ML estimates for known or invented materials (not simulated directly):

When NaCsSiSe2S (space group No. 12) is calculated with ML-r2SCAN+rVV10, the hole mass is 2.32 m_e. We ran ML-r2SCAN+U+rVV10 on HS2IO8 (space group P21/c) and found that its hole mass is 6.3 m_e. We ran ML-r2SCAN meta-GGA on PaRa2CsO5 (space group No. 71) and found that its hole mass is 1.96 m_e. We ran ML-r2SCAN+U on V2BaSi2O9 (space group No. 158) and found that its hole mass is 6.2 m_e. We ran ML-r2SCAN meta-GGA on MgCuF6 (space group No. 149) and found that its hole mass is 10.7 m_e. We ran ML-r2SCAN+rVV10 on C18H14Cl2OSi (space group No. 2) and found that its hole mass is 9.4 m_e. We ran ML-r2SCAN meta-GGA on Ag2MgO2 (space group P21/c) and found that its hole mass is 1.61 m_e. We ran ML-r2SCAN, averaged at 300 K, over all directions on Nd4Cs6Se6O27 (space group No. 2) and found that its mean hole mass is 26.7 mₑ. We ran an ML model of a calculation of effective masses (r2SCAN on HSE06's structure, without spin-orbit coupling) on Mg3SeTe2 (space group No. 9) and found that its mean hole mass is 1.16 mₑ. We ran ML-r2SCAN meta-GGA on RaBiAlO4 (space group P21/m) and found that its hole mass is 4.3 m_e. We ran ML-r2SCAN+U on NiGeSi2O7 (space group No. 1) and found that its hole mass is 10.4 m_e. We ran ML-r2SCAN meta-GGA on Mg3Cr2O9 (space group P-1) and found that its hole mass is 10.5 m_e. When Na2CaP2O6 (space group C2/m) is calculated with ML-r2SCAN meta-GGA, the hole mass is 1.80 m_e. When TaCa2N3 (space group No. 147) is calculated with ML-r2SCAN meta-GGA, the hole mass is 1.92 m_e. We ran ML-r2SCAN meta-GGA on Nd4O4Te3 (space group Amm2) and found that its hole mass is 0.39 m_e. We ran ML-r2SCAN meta-GGA on W2TmLiO8 (space group No. 13) and found that its hole mass is 3.5 m_e. When U3SrRb4O12 (space group No. 229) is calculated with ML-r2SCAN meta-GGA, the hole mass is 2.35 m_e. When KPrTe4 (space group P41212) is calculated with ML-r2SCAN+rVV10, the hole mass is 0.52 m_e. When HgNa2SiTe2S2 (space group No. 42) is calculated with ML-r2SCAN, averaged at 300 K, over all directions, the mean hole mass is 0.66 mₑ. When BiI2Cl (space group No. 12) is calculated with ML-r2SCAN+rVV10, the hole mass is 1.52 m_e. When Cs2K3V5Cl20 (space group P-1) is calculated with ML-r2SCAN+U+rVV10, the hole mass is 17.6 m_e. When K2Ra7HfMg3B6O22 (space group R3m) is calculated with ML-r2SCAN meta-GGA, the hole mass is 5.4 m_e. We ran ML-r2SCAN+rVV10 on NaH2SeI (space group No. 51) and found that its hole mass is 1.29 m_e. When Si2H6CsNO4S2 (space group No. 15) is calculated with ML-r2SCAN+rVV10, the hole mass is 10.9 m_e. We ran ML-r2SCAN meta-GGA on AlIn2N3 (space group No. 44) and found that its hole mass is 0.99 m_e. We ran ML-r2SCAN meta-GGA on BaCu2SnS4 (space group C2221) and found that its hole mass is 0.86 m_e. When Li2MnRuO6 (space group C2) is calculated with ML-r2SCAN+U, the hole mass is 3.8 m_e. When PtRaP2O7 (space group No. 62) is calculated with ML-r2SCAN meta-GGA, the hole mass is 1.42 m_e. When Sn4Co2BaTe11 (space group No. 15) is calculated with ML-r2SCAN+U, the hole mass is 1.18 m_e. We ran ML-HSE06 + spin-orbit coupling on InAs2Se (space group No. 12) and found that its hole mass is 0.41 m_e. When NbCs2Br5Cl (space group No. 107) is calculated with ML-r2SCAN+rVV10, the hole mass is 13.1 m_e. We ran ML-r2SCAN+rVV10 on C3H9Cl4SSb (space group No. 15) and found that its hole mass is 3.10 m_e.